Machine-learning estimates, not calculations

* wurtzite ZnO, +4 state of the interstitial Se atom: ML-r2SCAN rate-limiting migration barrier 1.29 eV
* 2H-MoS2 (space group P63/mmc), Nb on Mo's site next to Nb on Mo's site: estimated HSE06 fixed-charge binding energy for Nb_Mo(-1) + Nb_Mo(-1) → Nb_Mo–Nb_Mo(-2) -0.53 eV
* α-quartz SiO2, Zn_Si substitutional defect paired with a single Sc atom replacing Si at nearest-neighbour distance: ML-HSE06 (remark: shallow levels aren't counted) location of ε(0/-1) above the valence band edge 1.91 eV
* crystalline InGaZnO4, with Ga and Zn ordered in rows, nearest-neighbour configuration of Sc at a site normally held by In and Sb occupying one Ga site: ML-predicted HSE06 binding energy at E_F = mid-gap 0.07 eV
* 3C-SiC (space group F-43m), nearest-neighbour pair of the Cl-on-C substitution and Sb occupying one Si site: ML-estimated HSE06 binding energy (positive if they attract) (Cl_C(+1) + Sb_Si(+1) → Cl_C–Sb_Si(+2)) 0.15 eV
* cubic BN, Mn on B's site next to interstitial Li: ML-predicted HSE06 binding energy with pair and constituents neutral 4.34 eV
* rhombohedral LaAlO3, Nb on Al's site next to Si on Al's site: estimated HSE06 binding energy (positive if they attract) (Fermi level at mid-gap) -0.13 eV
* monoclinic Ga2O3, complex of a lithium atom occupying a gallium site and an oxygen atom at an interstitial site: ML-estimated HSE06 binding energy for Li_Ga(-1) + O_i(+1) → Li_Ga–O_i(0) 1.99 eV
* monoclinic HfO2, complex of an extra, interstitial Cu atom and a Li atom at an interstitial site: estimated HSE06 binding energy in the neutral charge state 1.39 eV
* litharge-type SnO, In_Sn-Y_Sn complex: ML-estimated HSE06 binding energy at E_F = the conduction band's bottom 0.24 eV
* Hf0.5Zr0.5O2 in hafnia's polar orthorhombic form, with Hf and Zr in alternate (001) planes, first-neighbour pair formed by one O atom in an interstitial position and one K atom in an interstitial position: estimated HSE06 fixed-charge binding energy for K_i(+1) + O_i(-2) → K_i–O_i(-1) 0.76 eV
* sapphire (Al2O3), complex of As at an O site and Na substituting for Al: surrogate HSE06 (remark: shallow levels aren't counted) +3/+1 level, VBM-referenced 1.75 eV